{"compound": "Cd3Ir2Y4", "space_group": "C2/m, monoclinic", "method": "ML-r2SCAN meta-GGA", "ρλ product along the least favorable axis [×10⁻¹⁶ Ω m²]": 26.8}
{"compound": "Fe2Ru4TaAs", "space_group": "P4/mmm, tetragonal", "method": "ML-r2SCAN meta-GGA", "ρλ product along the least favorable axis [×10⁻¹⁶ Ω m²]": 34.4}
{"compound": "ZnSrTiZr", "space_group": "Pma2, orthorhombic", "method": "ML-r2SCAN meta-GGA", "ρλ product along the least favorable axis [×10⁻¹⁶ Ω m²]": 98}
{"compound": "Bi3AgMg18Y", "space_group": "P6_3/mmc, hexagonal", "method": "ML-r2SCAN meta-GGA", "ρλ product along the least favorable axis [×10⁻¹⁶ Ω m²]": 29.0}
{"compound": "GaCu2Y2", "space_group": "Cmmm, orthorhombic", "method": "ML-r2SCAN meta-GGA", "ρλ product along the least favorable axis [×10⁻¹⁶ Ω m²]": 19.9}
{"compound": "V2Au3", "space_group": "Pmmn", "method": "ML-r2SCAN meta-GGA", "ρλ product along the least favorable axis [×10⁻¹⁶ Ω m²]": 39.0}
{"compound": "PtAg3Ga7Sr11", "space_group": "Cmmm, orthorhombic", "method": "ML-r2SCAN meta-GGA", "ρλ product along the least favorable axis [×10⁻¹⁶ Ω m²]": 40.3}
{"compound": "Rh5TaAs", "space_group": "P4/mmm, tetragonal", "method": "ML-r2SCAN meta-GGA", "ρλ product along the least favorable axis [×10⁻¹⁶ Ω m²]": 14.0}
{"compound": "Ni6Cu10Co5Ga3", "space_group": "Pnma, orthorhombic", "method": "ML-r2SCAN meta-GGA", "ρλ product along the least favorable axis [×10⁻¹⁶ Ω m²]": 17.6}
{"compound": "Al4IrSr", "space_group": "Pmma, orthorhombic", "method": "ML-r2SCAN meta-GGA", "ρλ product along the least favorable axis [×10⁻¹⁶ Ω m²]": 32.8}
{"compound": "Ti2NNi3", "space_group": "Cmmm", "method": "ML-r2SCAN meta-GGA", "ρλ product along the least favorable axis [×10⁻¹⁶ Ω m²]": 21.6}
{"compound": "Sn2Ba5", "space_group": "C2/c, monoclinic", "method": "ML-r2SCAN meta-GGA", "ρλ product along the least favorable axis [×10⁻¹⁶ Ω m²]": 299}